Predictions of a model fitted to DFT for materials that may not exist (not simulated directly).

Task: estimate the ML-r2SCAN result for CaLaIrGe [F-43m].
Answer: D_calc 8.11 g cm⁻³

Task: estimate the ML-r²SCAN+rVV10 and r²SCAN result for Ca4Bi2Te [I-42d].
Answer: max. thickness-mode k² 0.65 %

Q: What does ML-HSE06 give for TaCd3Cu3Te2Se3S2 [Cmm2]?
A: The refractive index anisotropy (Δn) is 0.073.

Q: What does ML-r2SCAN give for YIr3Si2 [Pmc21]?
A: The ZPVE is 38.0 meV/atom.